Calculated results with some random noise added

According to approximate hybrid DFT (HSE06), the aluminum–fluorine complex (Al<sub>Hf</sub>–F<sub>O</sub>) in polar orthorhombic hafnium dioxide (space group Pca2<sub>1</sub>, #29) has a (0/-2) thermodynamic transition level above the valence band edge of 5.55 eV.